Estimates for ideal, clean interfaces

## Y$_3$Ge$_4$(001) (Cmcm)/CdP$_2$(100) (Pna2$_1$) junction
ML-estimated r²SCAN+rVV10 results
remark: this method failed a lab check: work of separation
work of separation: 1.42 J/m²

## OsO$_2$(101)–Sb(0001) interface
ML-estimated r²SCAN+rVV10 results
remark: this method has passed no lab check, and failed one on pairs that react
work of separation: 0.88 J/m²

## YGa$_2$(10$\bar{1}$1) (P6/mmm)/Ti(0001) (P6$_3$/mmc) junction
ML-estimated r²SCAN+rVV10 results
work of separation: 3.11 J/m²

## SrTl(110) (Pm$\bar{3}$m)/Ge(111) (Fd$\bar{3}$m) junction
ML-estimated r²SCAN+rVV10 results
remark: this method failed a lab check: work of separation
work of separation: 1.74 J/m²

## ThTe(110) (Pm$\bar{3}$m)/C(111) (Fd$\bar{3}$m) junction
ML-estimated r²SCAN+rVV10 results
remark: this method failed a lab check: work of separation
work of separation: 3.68 J/m²

## Li(110) (Im$\bar{3}$m)/SrMg(100) (Pm$\bar{3}$m) junction
ML-estimated r²SCAN+rVV10 results
work of separation: 1.1 J/m²

## Tl(0001) on B-ended AlB2(0001) (aluminium diboride structure)
ML-estimated r²SCAN+rVV10 results
remark: this method has passed no lab check, and failed one on pairs that react
work of separation: 1.31 J/m²

## LaOF(100) (P4/nmm)/SrIn$_2$O$_4$(001) (Pnma) junction
ML-estimated r²SCAN+rVV10 results
work of separation: 1.08 J/m²

## Ni$_3$Sn$_4$(001) (C2/m)/Re(10$\bar{1}$1) (P6$_3$/mmc) junction
ML-estimated r²SCAN+rVV10 results
work of separation: 3.6 J/m²

## WSi$_2$(001) (I4/mmm)/SrSn(001) (Cmcm) junction
ML-estimated r²SCAN+rVV10 results
work of separation: 1.59 J/m²

## Zr$_3$Ge(100) (P4$_2$/n)/ZrMo$_2$(100) (Fd$\bar{3}$m) junction
ML-estimated r²SCAN+rVV10 results
work of separation: 4.2 J/m²